According to ML-r²SCAN+U shifted to the HSE06 gap, trigonal Ni2SnGeO6 (P3m1) has a refractive index along the c axis at 589 nm of 2.05.
According to ML-r²SCAN+rVV10 shifted to the HSE06 gap, monoclinic Sb2OF8 (C2/c) has a refractive index along the c axis at 589 nm of 1.55.
According to ML-r²SCAN+rVV10 shifted to the HSE06 gap, Ba2Ra6Sr4Te3Se9 (P31) has a refractive index along the c axis at 589 nm of 2.37.
At the ML-r²SCAN shifted to the HSE06 gap + SOC level, CdPb2W2O9 (R-3m) shows a refractive index along the c axis at 589 nm of 2.43.